Approximate values from a learned model (not simulated directly).

When a vacancy on the cobalt sublattice in C22H32CoN2O10 (space group P1, triclinic) (in the growth regime where the defect forms most readily) is calculated with ML-r²SCAN with HSE06 band edges (remark: further charges may be stable), the formation energy with Fermi level in mid gap is 1.48 eV. We ran an ML model of the study of a defect (r²SCAN, against HSE06's band edges) on a hydrogen interstitial defect in InGaP2 (space group P-4m2, tetragonal) (remark: further charges may be stable) and found that its defect's formation energy in mid-gap, under the growth that favours it is 1.84 eV. We ran an ML model of the study of a defect (r²SCAN+rVV10, against HSE06's band edges) on arsenic on the germanium site in germanium diselenide (space group Ibam, orthorhombic) (remark: further charges may be stable) and found that its defect's formation energy in mid-gap, under the growth that favours it is 0.78 eV. When the magnesium self-interstitial in Mg3BeTe4 (space group P-43m, cubic) (in the growth regime where the defect forms most readily) is calculated with ML-r²SCAN+rVV10 with HSE06 band edges (remark: further charges may be stable), the formation energy with Fermi level in mid gap is 1.76 eV. When copper on the calcium site in calcium uranate (space group I41/a, tetragonal) (in the growth regime where the defect forms most readily) is calculated with ML-r²SCAN with HSE06 band edges (remark: further charges may be stable), the formation energy with Fermi level in mid gap is 1.32 eV. We ran ML-r²SCAN+rVV10 with HSE06 band edges on zirconium on the lanthanum site in LaSb7S12 (space group C2/m, monoclinic) (in the growth regime where the defect forms most readily) (remark: further charges may be stable) and found that its formation energy with Fermi level in mid gap is 0.74 eV. When chromium on the zirconium site in zirconia (space group Pca21, orthorhombic) (in the growth regime where the defect forms most readily) is calculated with ML-r²SCAN with HSE06 band edges (remark: further charges may be stable), the formation energy with Fermi level in mid gap is 0.84 eV. We ran ML-r²SCAN+rVV10 with HSE06 band edges on a zinc interstitial defect in CuIn3P2Te2 (space group P-4m2, tetragonal) (in the growth regime where the defect forms most readily) (remark: further charges may be stable) and found that its formation energy with Fermi level in mid gap is 2.15 eV.